{"compound": "CuMg31Ti7NbN32", "space_group": "P1", "method": "ML-r2SCANh", "E_f [eV per atom]": -1.15}
{"compound": "ZrHfOxNy glass (Zr:Hf = 95:5, O:N = 58:42)", "method": "ML-r2SCAN+rVV10", "remark": "a learned potential made the glass", "ρ [g/cc]": 5.82}
{"compound": "TaAl3 on AlN(0001)", "method": "ML-r2SCAN meta-GGA", "areal energy density of the interface [J/m^2]": 1.91}
{"compound": "Sr3PbSe4 (strontium lead selenide)", "space_group": "Pmmm", "method": "ML-r2SCAN meta-GGA", "E_f [eV per atom]": -1.94}